ML estimates

Ti3Mn4IrSe16 in C2/m by ML-r²SCAN+U → ΔH_f -0.81 eV per atom
ordered LiI₀.₂Br₀.₈ in Pna2₁ by ML-r2SCAN → estimated E_gap 5.21 eV
VO(PO₄) in P4/n, Hᵢ by ML-HSE06 (remark: further charges may be stable) → E(+/0) - E_VBM 1.83 eV
amorphous Ga15As6Ge3S76 by ML-r²SCAN+D3 (remark: a learned potential made the glass) → formation energy per atom -0.21 eV per atom
Hf₅In₃ in P4/mmm by ML-r2SCAN → free-carrier plasma frequency 3.60 eV
C dissolved in Pt at 600 K by ML-r2SCAN → ΔG_seg at grain boundaries -0.35 eV
interface of NaNbO₃ with LaGaO₃, strained to CaTiO₃ (001) by an ML model of a dielectric-dependent hybrid + spin-orbit coupling (remark: this method failed a lab check) → ΔE_v (NaNbO₃ relative to LaGaO₃) -0.09 eV
Sr2MgZn5 in Cmcm by ML-r2SCAN → incompressibility 41.3 GPa
interface of Cd₀.₅Hg₀.₅S with Al₀.₇₅In₀.₂₅As, strained to GaAs (001) by ML-HSE06 + spin-orbit coupling (remark: this method failed a lab check) → ΔE_v (Hg₀.₅Cd₀.₅S relative to In₀.₂₅Al₀.₇₅As) -0.62 eV
amorphous As₇Ge₁₇Sb₂₃Te₅₃ by ML-r²SCAN+rVV10 (remark: a learned potential made the glass) → formation energy per atom 0.05 eV per atom
interface of GaP₀.₆₂₅As₀.₃₇₅ with In₀.₃₁₂₅Ga₀.₆₈₇₅As₀.₆₂₅P₀.₃₇₅, strained to GaAs₀.₆₂₅P₀.₃₇₅ (001) by ML-HSE06 + spin-orbit coupling (remark: this method failed a lab check) → ΔE_v (GaAs₀.₃₇₅P₀.₆₂₅ relative to In₀.₃₁₂₅Ga₀.₆₈₇₅As₀.₆₂₅P₀.₃₇₅) -0.24 eV
Mn₂Ag₄Zn in R3̄m by ML-r2SCAN → ΔH_f 0.02 eV per atom